Machine-learning estimates for known or invented materials

ML-r²SCAN run on interface between molybdenum mononitride and aluminum phosphide (001) finished: interfacial energy = -2.67 J/m2
ML-r2SCAN+rVV10 with HSE06 band edges run on barium(110) deposited on zinc fluoride (110) finished: φ_Bn = 0.34 eV